rhombohedral TiTa3H2N2 (R-3m) by ML-r²SCAN => resistivity at 300 K 26.4 μΩ cm